compound; functional; remark; unrelaxed interfacial separation energy per unit area [J m-2]
Sc on amorphous SiO2; ML-DFT-r2SCAN; a learned potential made the glass; 4.06